{"compound": "Mo3Ga/Si(111) interface", "method": "ML-r2SCAN with HSE06 band edges", "remark": "this method failed a lab check", "n-type Schottky barrier height [eV]": 0.45}